formula & space group & system & method & energy to exchange two nearby atoms [eV] \\
\hline
Al$_{2}$As$_{2}$Ca & R-3m & single Ca ↔ Al site swap, charge: 0 & ML-r2SCAN & 2.78 \\
Ni$_{3}$Si$_{6}$Zn & R-3m & single Zn ↔ Si site swap, charge: 0 & ML-r2SCAN & 0.38 \\
Sr4Cu4Si2Te9 & Pbam & Cu and Te on each other's sites, charge: 0 & ML-r²SCAN+rVV10 & 2.76 \\
Ru2FeB2 & P4/mbm & Fe and Ru on each other's sites, charge: 0 & ML-r2SCAN & 0.22 \\
NbSc$_{14}$Zr & Amm2 & single Zr ↔ Nb site swap, charge: 0 & ML-r2SCAN & -0.15 \\
Mn$_{3}$S$_{4}$Zn & P-43m & single Mn ↔ Zn site swap, charge: 0 & ML-r²SCAN+rVV10 & 0.50 \\
AlCu$_{3}$O$_{6}$Sc$_{2}$ & C2/m & single Sc ↔ Cu site swap, charge: 0 & ML-r²SCAN+U & 3.53 \\
CrIrNi$_{2}$ & P4/mmm & single Ir ↔ Cr site swap, charge: 0 & ML-r2SCAN & 0.60 \\